Within ML-DFT (PBEsol), Ta<sub>3</sub>Ti<sub>2</sub>Ge<sub>6</sub>C<sub>2</sub> [#141] is found to have a phonon-limited resistivity at 300 K of 43.4 μΩ cm.
Within ML-r2SCAN meta-GGA, ScPt<sub>2</sub> [#74] is found to have a phonon-limited resistivity at 300 K of 24.1 μΩ cm.
Within ML-r2SCAN meta-GGA, 413 MAX phase Ti<sub>4</sub>AlN<sub>3</sub> is found to have a phonon-limited resistivity at 300 K of 45.1 μΩ cm.
Ti<sub>6</sub>Nb<sub>2</sub>V<sub>16</sub>Fe<sub>4</sub>Ni<sub>3</sub> [#123] was studied in ML-r2SCAN meta-GGA, where its phonon-limited resistivity at 300 K equals 59 μΩ cm.
Sr<sub>8</sub>CaScSi<sub>4</sub> [#4] was studied in ML-r2SCAN meta-GGA, where its phonon-limited resistivity at 300 K equals 160 μΩ cm.
La<sub>2</sub>RhP<sub>3</sub> [#191] was studied in ML-r2SCAN meta-GGA, where its phonon-limited resistivity at 300 K equals 69 μΩ cm.
HfZr<sub>2</sub>Ag<sub>9</sub>Ir<sub>6</sub> [#162] was studied in ML-r2SCAN meta-GGA, where its phonon-limited resistivity at 300 K equals 19.7 μΩ cm.
Zr2Ti6Ni8Ag3Ge10 [P63mc] was studied in ML-r2SCAN meta-GGA, where its phonon-limited resistivity at 300 K equals 119 μΩ cm.
GaIn<sub>2</sub> [#225] was studied in ML-r2SCAN meta-GGA, where its phonon-limited resistivity at 300 K equals 9.9 μΩ cm.
Within ML-r2SCAN meta-GGA, NbCu<sub>3</sub> [#221] is found to have a phonon-limited resistivity at 300 K of 18.5 μΩ cm.
Y<sub>9</sub>NpPa<sub>2</sub>S<sub>6</sub> [#194] was studied in ML-r2SCAN meta-GGA, where its phonon-limited resistivity at 300 K equals 122 μΩ cm.
Ti<sub>8</sub>V<sub>3</sub>Ga [#148] was studied in ML-r2SCAN meta-GGA, where its phonon-limited resistivity at 300 K equals 188 μΩ cm.
SrZn<sub>13</sub> [#226] was studied in ML-r2SCAN meta-GGA, where its phonon-limited resistivity at 300 K equals 17.9 μΩ cm.
Within ML-r2SCAN meta-GGA, Pd<sub>4</sub>ZnAl<sub>3</sub> [#146] is found to have a phonon-limited resistivity at 300 K of 12.6 μΩ cm.
Within ML-DFT (PBEsol), VSbSe3 [P4/nmm] is found to have a phonon-limited resistivity at 300 K of 108 μΩ cm.
Within ML-r2SCAN meta-GGA, SmTh7Co8Tc7Ni [Imma] is found to have a phonon-limited resistivity at 300 K of 89 μΩ cm.